Estimates for ideal, clean interfaces

Within estimated r²SCAN+rVV10, the ZrSiO4(101) (zircon structure)/V(110) interface (remark: this method failed a lab check: a work of adhesion's change between two substrates) is found to have a work of separation of 1.97 J/m².
Within estimated r²SCAN+rVV10, YGe3(010) on top of HfSiS(001) is found to have a work of separation of 1.51 J/m².
FeRh(110) on top of MoP(10-10) was studied in estimated r²SCAN+rVV10, where its work of separation equals 3.51 J/m².
Within estimated r²SCAN+rVV10, Cs(111) on top of Ti(0001) is found to have a work of separation of 0.68 J/m².
Within estimated r²SCAN+rVV10, Nb3Si2(100) on top of HoTl(100) is found to have a work of separation of 3.41 J/m².
Within estimated r²SCAN+rVV10, Pnma IrGe(001) on P43212 ZnP2(001) (remark: this method failed a lab check: work of separation) is found to have a work of separation of 1.36 J/m².
Co2B(110) on top of Tm(0001) was studied in estimated r²SCAN+rVV10, where its work of separation equals 4.49 J/m².
BaCu2S2(001) on top of Li3Sb(111) was studied in estimated r²SCAN+rVV10, where its work of separation equals 1.14 J/m².